Estimated by a model fitted to DFT

CoAl(110) on LaScO3(001) (orthorhombic perovskite structure) by estimated r²SCAN+rVV10 (remark: this method failed a lab check: a work of adhesion's change between two substrates) → work of separation 1.56 J m-2
CaAgP(10-10) (P-62m) on top of InN(0001)A (P6_3mc) by estimated r²SCAN+rVV10 → work of separation 1.97 J m-2
ThGe(100) (Fm-3m) on top of NiGe(011) (Pnma) by estimated r²SCAN+rVV10 → work of separation 1.93 J m-2
Pm-3m TiRu(110) on Pnnm FeSe2(001) by estimated r²SCAN+rVV10 (remark: this method failed a lab check: work of separation) → work of separation 3.2 J m-2
Ti3InN(110) (Pm-3m) on top of Mg2Sn(110) (Fm-3m) by estimated r²SCAN+rVV10 (remark: this method failed a lab check: work of separation) → work of separation 2.28 J m-2
PdCu3(111) (Pm-3m) on top of SrO(100) (Fm-3m) by estimated r²SCAN+rVV10 (remark: this method failed a lab check: work of separation) → work of separation 0.89 J m-2
ScPt3(100) (Pm-3m) on top of GaSb(100) (F-43m) by estimated r²SCAN+rVV10 (remark: this method failed a lab check: work of separation) → work of separation 3.08 J m-2
Ir4Si5(001) (P2_1/m) on top of Ca3WO6(001) (P2_1/c) by estimated r²SCAN+rVV10 (remark: this method failed a lab check: work of separation) → work of separation 1.98 J m-2